{"formula": "monoclinic Ta9TiAg4AsO29", "sg": "P2_1/m, monoclinic", "case": "T = 300 K", "xc": "ML-DFT (r2SCAN)", "lattice thermal conductivity (c) [W/(m K)]": 1.80}
{"formula": "monoclinic Sr2ScF7", "sg": "P2_1/c, monoclinic", "case": "T = 300 K", "xc": "ML-DFT (r2SCAN)", "lattice thermal conductivity (c) [W/(m K)]": 1.74}
{"formula": "orthorhombic Cu2Te2O5I2", "sg": "Pnma, orthorhombic", "case": "T = 300 K", "xc": "ML-DFT (r2SCAN)", "lattice thermal conductivity (c) [W/(m K)]": 0.99}
{"formula": "triclinic La2Zr2InFeTeO13", "sg": "P1, triclinic", "case": "T = 300 K", "xc": "ML-r²SCAN+U", "lattice thermal conductivity (c) [W/(m K)]": 2.47}